Properties predicted by machine learning for known or invented materials (not calculations).

- Pnnm RuP2 (010)/Fm-3m ZrO2 (111) interface: ML-r2SCAN+rVV10 (remark: this method failed a lab check) ideal work of separation (W_sep) 0.91 J/m^2
- LaIn3Au4 in R-3m: ML-r2SCAN formation enthalpy -0.49 eV atom⁻¹
- Mo3TlC in Pm-3m, No. 221, (310) surface: ML-r2SCAN surface energy 1.77 J/m^2
- Cmcm Ta3N5 (110)/I-42d CuGaS2 (101) heterostructure: ML-r2SCAN+rVV10 with HSE06 band edges valence band lineup (Ta3N5 measured from CuGaS2) -1.01 eV
- CaSc4MoN2 in P4/nmm, neutral N vacancy, N-rich: ML-r2SCAN E_f 4.30 eV
- BeInAl2AsSe4 in P1, No. 1, (001) surface: ML-r2SCAN surface energy 0.59 J/m^2
- BaZrO2Te in P4mm, No. 99, H(i) defect: an ML model of the study of a defect (r2SCAN, against HSE06's band edges) (remark: further charges may be stable) defect formation energy (DFE) with E_F at the center of the band gap, under defect-favoring growth conditions 1.30 eV
- amorphous As29Ge18Se41Te12: ML-HSE06 (remark: a learned potential made the glass) estimated band gap (tail states excluded) 1.88 eV
- LaInO3 in Pnma, No. 62, (100) surface: ML-r2SCAN IP 5.88 eV
- WAs2Se7 in C2, No. 5, at T = 300 K: ML-r2SCAN+rVV10 κ_L (isotopically pure) 1.18 W/m-K
- Mg on N-terminated diamond(111): ML-r2SCAN with HSE06 band edges (remark: this method failed a lab check) n-type Schottky barrier height 1.06 eV
- Ga7Ge2 in P2/m, No. 10: ML-PBEsol formation enthalpy 0.06 eV atom⁻¹
- Sn3Te2SO12 in Cc, No. 9: ML-r2SCAN static dielectric constant ε_0 18.0
- LiInSeS in C2/m, No. 12: ML-r2SCAN+rVV10 hole effective mass m_h* 0.94 mₑ
- HfZr2N4 in R-3m, No. 166: ML-r2SCAN hole effective mass m_h* 0.56 mₑ
- DyNi2In in Fm-3m, No. 225, neutral Va(In) defect, at the In-rich extreme: ML-PBEsol E_f 2.73 eV
- Pt2Au3 in R-3m, No. 166, (20-25) surface: ML-r2SCAN+rVV10 vacuum work function 5.49 eV
- RbCsNiH2 in I4mm: ML-r2SCAN m_e* 0.83 mₑ
- F-43m TiPtSn (100) with a Fd-3m LaNi2 (111) overlayer: ML-r2SCAN+rVV10 with HSE06 band edges (remark: this method failed a lab check) n-type Schottky barrier height 0.70 eV
- non-crystalline Ge41Te44S15 (at.%): ML-r2SCAN+D3 (remark: a learned potential made the glass) estimated band gap (tail states excluded) 1.06 eV
- Cs2LiEuCl6 in Fm-3m, No. 225: ML-r2SCAN+rVV10 estimated band gap 0.28 eV
- P42/mnm MgF2 (100)/R-3m MgB9N (10-11) heterostructure: ML-r2SCAN+rVV10 with HSE06 band edges valence band lineup (MgF2 measured from MgB9N) -5.77 eV
- Fm-3m Xe (100)/Pnnm CaCl2 (100) heterostructure: ML-r2SCAN+rVV10 with HSE06 band edges valence band lineup (Xe measured from CaCl2) 0.90 eV
- P4/nmm WO3 (001) with a P63/mmc Re (0001) overlayer: ML-r2SCAN+rVV10 with HSE06 band edges (remark: this method failed a lab check) n-type Schottky barrier height -0.77 eV